These calculated values have been blurred a little, so none is exact.

[approximate r2SCAN+rVV10 with HSE06 band edges] The VBO (GaSe − CF) for CF on GaSe (remark: this method failed a lab check: barrier for holes) is about 2.33 eV.
If approximate r2SCAN+rVV10 with HSE06 band edges is used for a MoSSe/Mo$_{0.25}$W$_{0.75}$Te$_2$ heterobilayer (remark: this method failed a lab check: barrier for holes), the resulting VBO (Mo$_{0.25}$W$_{0.75}$Te$_2$ − MoSSe) is 1.0 eV.
With exchange and correlation described by approximate r2SCAN+rVV10 with HSE06 band edges, the VBO (Mo$_{0.5}$W$_{0.5}$Te$_2$ − HfNCl) for a HfNCl/Mo$_{0.5}$W$_{0.5}$Te$_2$ heterobilayer (remark: this method failed a lab check: barrier for holes) is about 3.27 eV.
For a SnSb$_2$Te$_4$/InSe heterobilayer (remark: this method failed a lab check: barrier for holes), approximate r2SCAN+rVV10 with HSE06 band edges gives the VBO (InSe − SnSb$_2$Te$_4$) as -1.29 eV.
For an In2Se3-tet/HfS$_2$ heterobilayer (remark: this method failed a lab check: barrier for holes), the VBO (HfS$_2$ − In$_2$Se$_3$-tet) expected from approximate r2SCAN+rVV10 with HSE06 band edges is about -1.47 eV.
